{"compound": "LiBiGe3Te5", "space_group": "R3m", "method": "ML-HSE06", "predicted minimum vertical gap between the valence and conduction bands [eV]": 1.07}